Estimated by a model fitted to DFT

ML-HSE06 run on 3C-SiC, Be_C substitution paired with Cl on the C site finished: Fermi-level-dependent binding energy at the valence band's top = 0.54 eV
ML-estimated HSE06 run on corundum (Al2O3), Sn on Al's site next to interstitial N (remark: shallow levels aren't counted) finished: thermodynamic +3/+2 level above the valence band = 0.99 eV
estimated HSE06 run on polar orthorhombic HfO2, I on O's site next to Nb on Hf's site finished: binding energy with the Fermi level at mid-gap = 0.3 eV